Approximate values from a learned model (not calculations)

ML-r²SCAN with HSE06's shift run on a-Ag16Sn16Te68 (at.%) (remark: a learned potential made the glass; this method failed a lab check) finished: estimated band gap energy by the Tauc method = 0.3 eV
ML-r²SCAN+rVV10 run on I41md NbAs(101) on R-3c Al2O3(0001) (remark: this method failed a lab check) finished: ideal work of separation = 1.1 J/m²